Calculated results with some random noise added

The (F_i + La_Hf) complex in monoclinic HfO2 was studied in approximate HSE06 hybrid DFT (remark: the host may rearrange around La_Hf–F_i(0)), where its transition level above valence band (0/-2) equals 2.01 eV.